{"compound": "Ga2Ru", "space_group": "Cmce", "method": "ML-r2SCAN, quasi-harmonic to first order", "mean linear thermal expansion at 300 K by r2SCAN [10⁻⁶/K]": 10}
{"compound": "B4Be2Ge3Si", "space_group": "P6_3mc", "method": "ML-r2SCAN, quasi-harmonic to first order", "mean linear thermal expansion at 300 K by r2SCAN [10⁻⁶/K]": 6}
{"compound": "LaMn4Se8", "space_group": "R-3m", "method": "ML-r2SCAN, quasi-harmonic to first order", "mean linear thermal expansion at 300 K by r2SCAN [10⁻⁶/K]": 14}
{"compound": "Au4CdMgSi6", "space_group": "P-42m", "method": "ML-r2SCAN, quasi-harmonic to first order", "mean linear thermal expansion at 300 K by r2SCAN [10⁻⁶/K]": 10}
{"compound": "Ba2O5W", "space_group": "Pna2_1", "method": "ML-r²SCAN", "mean linear thermal expansion at 300 K [ppm/K]": 14}
{"compound": "Al2C3Sr", "space_group": "Immm", "method": "ML-r2SCAN, quasi-harmonic to first order", "mean linear thermal expansion at 300 K by r2SCAN [10⁻⁶/K]": 8}
{"compound": "Nb3Pd", "space_group": "Pm-3n", "method": "ML-r2SCAN, quasi-harmonic to first order", "mean linear thermal expansion at 300 K by r2SCAN [10⁻⁶/K]": 7}
{"compound": "nickel diarsenide", "space_group": "Pa-3", "method": "ML-r2SCAN, quasi-harmonic to first order", "mean linear thermal expansion at 300 K by r2SCAN [10⁻⁶/K]": 10}
{"compound": "La6Pd3Rh", "space_group": "P-1", "method": "ML-r2SCAN, quasi-harmonic to first order", "mean linear thermal expansion at 300 K by r2SCAN [10⁻⁶/K]": 11}
{"compound": "Au2MgMoNb2", "space_group": "R-3", "method": "ML-r²SCAN", "mean linear thermal expansion at 300 K [ppm/K]": 9}
{"compound": "AgEuGe2Mn2Ti4", "space_group": "P4/nmm", "method": "ML-r²SCAN", "mean linear thermal expansion at 300 K [ppm/K]": 12}
{"compound": "Ca3N6Na4Th2", "space_group": "Fmm2", "method": "ML-r2SCAN, quasi-harmonic to first order", "mean linear thermal expansion at 300 K by r2SCAN [10⁻⁶/K]": 14}
{"compound": "YZn2", "space_group": "P6/mmm", "method": "ML-r²SCAN", "mean linear thermal expansion at 300 K [ppm/K]": 15}
{"compound": "BiLaO3", "space_group": "Pnma", "method": "ML-r2SCAN+U", "mean linear thermal expansion at 300 K [ppm/K]": 7}
{"compound": "CaF6Sr2", "space_group": "I4/mmm", "method": "ML-r²SCAN", "mean linear thermal expansion at 300 K [ppm/K]": 19}
{"compound": "In8As7N", "space_group": "F-43m", "method": "ML-r2SCAN+rVV10", "mean linear thermal expansion at 300 K [ppm/K]": 5}
{"compound": "RhPd7As2", "space_group": "I4/mmm", "method": "ML-r2SCAN, quasi-harmonic to first order", "mean linear thermal expansion at 300 K by r2SCAN [10⁻⁶/K]": 12}
{"compound": "Na2BaW2O8", "space_group": "R-3", "method": "ML-r²SCAN", "mean linear thermal expansion at 300 K [ppm/K]": 19}
{"compound": "Ge3Hf2S16Sc18", "space_group": "C2/m", "method": "ML-r2SCAN+rVV10, quasi-harmonic to first order", "mean linear thermal expansion at 300 K by r2SCAN [10⁻⁶/K]": 11}
{"compound": "AgFeNi2Rh10Sr5", "space_group": "P2_1/m", "method": "ML-r2SCAN, quasi-harmonic to first order", "mean linear thermal expansion at 300 K by r2SCAN [10⁻⁶/K]": 11}
{"compound": "Pd(SeO3)2", "space_group": "P-3", "method": "ML-r2SCAN, quasi-harmonic to first order", "mean linear thermal expansion at 300 K by r2SCAN [10⁻⁶/K]": 12}
{"compound": "OSc8", "space_group": "P-3m1", "method": "ML-r2SCAN, quasi-harmonic to first order", "mean linear thermal expansion at 300 K by r2SCAN [10⁻⁶/K]": 10}
{"compound": "K3O8SnTl3", "space_group": "R-3m", "method": "ML-r2SCAN, quasi-harmonic to first order", "mean linear thermal expansion at 300 K by r2SCAN [10⁻⁶/K]": 14}
{"compound": "C4Nb4Si", "space_group": "P6_3mc", "method": "ML-r²SCAN", "mean linear thermal expansion at 300 K [ppm/K]": 6}
{"compound": "Al2Mg7Zn2", "space_group": "C2/m", "method": "ML-r2SCAN, quasi-harmonic to first order", "mean linear thermal expansion at 300 K by r2SCAN [10⁻⁶/K]": 20}
{"compound": "As2CrK2Li", "space_group": "Ibam", "method": "ML-r2SCAN+rVV10", "mean linear thermal expansion at 300 K [ppm/K]": 23}
{"compound": "In6UO12", "space_group": "R-3", "method": "ML-r²SCAN", "mean linear thermal expansion at 300 K [ppm/K]": 8}
{"compound": "Ba6Fe16Ga7Si", "space_group": "Fm-3m", "method": "ML-r2SCAN, quasi-harmonic to first order", "mean linear thermal expansion at 300 K by r2SCAN [10⁻⁶/K]": 14}
{"compound": "Mn5Fe15H3", "space_group": "Pm-3m", "method": "ML-r2SCAN, quasi-harmonic to first order", "mean linear thermal expansion at 300 K by r2SCAN [10⁻⁶/K]": 13}
{"compound": "Ac3Ag3As4", "space_group": "I-43d", "method": "ML-r2SCAN+rVV10, quasi-harmonic to first order", "mean linear thermal expansion at 300 K by r2SCAN [10⁻⁶/K]": 15}
{"compound": "Sr6Ga6CoSn", "space_group": "Pmm2", "method": "ML-r2SCAN, quasi-harmonic to first order", "mean linear thermal expansion at 300 K by r2SCAN [10⁻⁶/K]": 17}
{"compound": "CoFe3", "space_group": "Fm-3m", "method": "ML-r²SCAN", "mean linear thermal expansion at 300 K [ppm/K]": 10}